Approximate values from a learned model for known or invented materials.

| Crystal | Space group | Functional | G [GPa] |
|---|---|---|---|
| V8Mn | P42/mnm | ML-DFT-r2SCAN | 39.4 |
| K10W3O14 | P2 | ML-DFT-r2SCAN | 13.4 |
| As3Ge2PZn2 | No. 5 | ML-DFT-r2SCAN | 47.0 |
| Cs3Tl4Te4 | Immm | ML-DFT-PBEsol | 6.1 |